Estimates for ideal, clean interfaces

When spinel zinc rhodium oxide (111) on trigonal hafnium disulfide (0001) is calculated with ML-predicted r2SCAN+rVV10, the work of separation per unit area is 1 J/m². When tantalum nitride (112̄0) (P6̄2m) on rhombohedral Ca₂AsI (101̄4) is calculated with ML-predicted r2SCAN+rVV10 (remark: this method failed a lab check: work of separation), the work of separation per unit area is 1 J/m². We ran ML-predicted r2SCAN+rVV10 on tetragonal CuAu (001) on orthorhombic titanium monosilicide (110) and found that its work of separation per unit area is 3.5 J/m². When orthorhombic thorium disulfide (001) on tin selenide (010) (Cmcm) is calculated with ML-predicted r2SCAN+rVV10, the work of separation per unit area is 0.6 J/m².